Predictions of a model fitted to DFT for possibly hypothetical materials

Q: What does ML-DFT (r2SCAN) give for Ca2Ru3O8 (C2/m)?
A: The electronic permittivity is 6.9.

Q: What does ML-r2SCAN+rVV10 give for chromium dioxide (P3̄m1)?
A: The plasma frequency is 1.9 eV.

Q: What does ML-r2SCAN+rVV10 with HSE06 band edges give for As vacancy in Sc2SbAs (I-42d) (remark: further charges may be stable)?
A: The transition level above valence band (0/-1) is 0.8 eV.

Task: estimate the ML-RPBE result for the TaV₅C₄(110) surface (C2/m).
Answer: adsorption energy of H by RPBE -0.9 eV

Task: estimate the ML-r2SCAN+rVV10 result for Y₂SeS₂ (P3̄m1) (remark: without LO-TO splitting).
Answer: highest zone-center phonon 295 cm-1

Task: estimate the ML-r2SCAN+rVV10 with HSE06 band edges result for Fe on Al's site in GaAl2Sb3 (Cc) (remark: further charges may be stable).
Answer: transition level above valence band (0/-1) 0.5 eV

Task: estimate the ML-DFT (r2SCAN) result for Zn16IrSi15O48 (P1).
Answer: formation energy -2.3 eV/atom

Task: estimate the ML-DFT (r2SCAN) result for RbIn₂P₃ (P3̄m1).
Answer: shear modulus 26 GPa